Estimates for ideal, clean interfaces

CsF(100) [Fm-3m] covered by Pt6Si5(001) [P21/m] by ML-predicted r2SCAN+rVV10 (remark: this method failed a lab check: work of separation) => work of separation per unit area 0.41 J/m²
ZrS(001) [P4/nmm] covered by FeB(210) [Pnma] by ML-predicted r2SCAN+rVV10 => work of separation per unit area 1.58 J/m²
Nd2O3(0001) [P-3m1] covered by Ti5Si3(0001) [P63/mcm] by ML-predicted r2SCAN+rVV10 (remark: this method failed a lab check: work of separation) => work of separation per unit area 1.94 J/m²
R3m MoS2(0001) on Fm-3m SrCl2(111) by ML-predicted r2SCAN+rVV10 => work of separation per unit area 0.21 J/m²
Al(110) [Fm-3m] covered by Na(110) [Im-3m] by ML-predicted r2SCAN+rVV10 => work of separation per unit area 0.91 J/m²
SrPd2(111) [Fd-3m] covered by ZrMo2(111) [Fd-3m] by ML-predicted r2SCAN+rVV10 => work of separation per unit area 3.79 J/m²
AlInAs2(001) [P-4m2] [zincblende (100)] covered by LuRh2(100) [Fd-3m] by ML-predicted r2SCAN+rVV10 (remark: this method failed a lab check: work of separation) => work of separation per unit area 2.62 J/m²
interface between Rh(111) and C49-structured HfSi2(111) by ML-predicted r2SCAN+rVV10 (remark: this method has passed no lab check, and failed one on pairs that react) => interface separation energy 4.93 J/m²